Output of a DFT surrogate for materials that may not exist:

Compound	Space group	Case	Theory	Surface energy [J/m2]
In$_{2}$ScSnTi$_{2}$	P4/mmm	(210) surface plane	ML-DFT (r2SCAN)	1.21